Task: estimate the ML-r2SCAN with HSE06's shift result for amorphous Ni53Al24Si13La10 oxide (remark: a learned potential made the glass; this method failed a lab check).
Answer: n(633 nm) 1.858

Task: estimate the ML-r2SCAN+rVV10 shifted to the HSE06 gap result for KNb<sub>6</sub>Cl<sub>19</sub> (space group Pmma, No. 51).
Answer: static index of refraction (electronic only) 2.40

Task: estimate the ML-r2SCAN result for ZnGa<sub>2</sub>Se<sub>3</sub>S (space group P1, No. 1).
Answer: polaron mass for electrons 0.195 mₑ

Task: estimate the ML-r2SCAN result for K6CeF12 (space group R-3).
Answer: Debye temperature from the mean phonon frequency 361 K

Task: estimate the ML-r2SCAN result for YPt2Ga (space group Pnma).
Answer: T<sub>lum</sub> (film thickness 10 nm) 22.8 %

Task: estimate the ML-r2SCAN+rVV10 result for NbRu<sub>2</sub>Pt (space group P4/mmm, No. 123).
Answer: ε<sub>2</sub>^inter(0.75 eV) 39.3

Q: What does ML-r2SCAN+rVV10 give for La<sub>3</sub>ScPo<sub>4</sub>Ge (space group Fmm2, No. 42)?
A: The κ<sub>L</sub>,min is 0.369 W/m·K.

Task: estimate the ML-r2SCAN result for ZnSrY<sub>4</sub>O<sub>8</sub> (space group Pmc2<sub>1</sub>, No. 26).
Answer: maximum longitudinal piezoelectric strain coefficient 3.1 pC/N